Surrogate-model predictions for possibly hypothetical materials (not simulated directly)

Compound & Theory & Remark & Result \\
\hline
YGaO3/LaSc0.25Al0.75O3 heterojunction, coherently strained to (001)-oriented CaTiO3 & an ML model of a dielectric-dependent hybrid+SOC & this method failed a lab check & hole barrier from YGaO3 into LaAl0.75Sc0.25O3 -0.21 eV \\
SrZrO3/Ba0.5Pb0.5HfO3 on KTaO3(001) & an ML model of a dielectric-dependent hybrid+SOC & this method failed a lab check & hole barrier from SrZrO3 into Ba0.5Pb0.5HfO3 -0.95 eV \\